Estimates from a network trained on simulations:

Calculations on ITZO glass (Sn:In:Zn = 70:17:13) with ML-r2SCAN with HSE06's shift (remark: a learned potential made the glass; this method failed a lab check) yield a predicted Tauc band gap of 2.14 eV. Calculations on Ga₃InN₄ in Cm with ML-DFT-r2SCAN yield a direction-averaged phonon thermal conductivity of the isotopically pure crystal at 300 K from the Boltzmann transport equation with r2SCAN of 91 W/(m·K). Calculations on Mo₂WAuF₁₂ in P-1 with ML-r2SCAN+U and HSE06 yield an ε_inf of 2.80. With ML-r2SCANh, we obtain for Rb₃Nb₃SiO₁₁ in R3 an ε(0) of 23.5. With ML-DFT-r2SCAN, we obtain for La2Mg3Zn3 in R3m a predicted VBM–CBM gap of 0.00 eV. Calculations on Fm-3m Ca(111) on R-3m GeSb2Te4(0001) with ML-r2SCAN+rVV10 with HSE06 band edges (remark: this method failed a lab check) yield an n-type Schottky barrier height of -0.15 eV. Calculations on Fm-3m Ir(100) on P-4m2 AlGaAs2(001) [zincblende (100)] with ML-r2SCAN+rVV10 (remark: this method failed a lab check) yield an ideal work of separation (W_sep) of 3.14 J m⁻². Calculations on Co(0001) on a NaCl(001) substrate with ML-r2SCAN+rVV10 (remark: this method failed a lab check) yield a separation work of 0.43 J m⁻². Calculations on amorphous SiO2/HfO2 with an oxide layer of 75% Zr and 25% Sn with ML-DFT-r2SCAN (remark: a learned potential made the glass; this method failed a lab check; the HfO2 is largely crystalline) yield a change in threshold voltage of -0.140 V. With ML-DFT-r2SCAN, we obtain for the Tl₆Mo₁₀O₃₃(0 1 0) surface in P-1 an ionization potential of 6.62 eV. Calculations on 1L ZrS₃ contacted by Cd(10-10) with ML-r2SCAN+rVV10 yield a rigid work of separation of 0.40 J m⁻². With ML-r2SCAN+U, we obtain for Na₄HfMn₃O₈ in P3 an effective hole mass of 6.4 m_0. Calculations on amorphous As48Sb14Te38 with ML-r2SCAN+D3 (remark: a learned potential made the glass) yield a predicted gap without tail states of 1.03 eV. Calculations on Al₂₀.₃Si₁₁.₁Sc₈.₄O₅₀N₁₀.₂ glass with ML-r2SCAN+rVV10 (remark: a learned potential made the glass) yield a mass density of 3.11 g/cm^3. With ML-r2SCAN with hybrid band edges, we obtain for amorphous Mg0.7Ta0.3O1.45 on InGaSb2 (remark: a learned potential made the glass; this method failed a lab check) an electron injection barrier of 2.88 eV. Calculations on ferroelectric orthorhombic ZrO₂(210)/bcc W(111) with ML-r2SCAN+rVV10 (remark: this method failed a lab check) yield an ideal work of separation (W_sep) of 2.46 J m⁻².